Calculated results with some random noise added

compound; space group; case; method; remark; result
β-Ga2O3; C2/m; Mg on Ga's site next to S on O's site; approximate HSE06; -; binding energy (positive if they attract) (between neutral defects) 0.96 eV
monoclinic HfO2; -; one C atom in place of a host O atom adjacent to a single O vacancy; approximate HSE06; -; binding energy (positive if they attract) (C_O(-2) + v_O(+1) → C_O–v_O(-1)) 1.13 eV
4H-SiC; -; C on the Si site next to C at a Si site; approximate HSE06; -; binding energy of the +1 complex -0.23 eV
alpha-quartz SiO2; P3221; Zr_Si substitutional defect immediately neighbouring an empty Si lattice site; approximate HSE06; Zr_Si–v_Si can rearrange into a lower defect; fixed-charge binding energy for Zr_Si(0) + v_Si(0) → Zr_Si–v_Si(0) 2.39 eV
wurtzite AlN; P63mc; substitutional Ge on the Al sublattice paired with Ge in place of one Al atom; approximate HSE06; -; neutral-state association energy 1.68 eV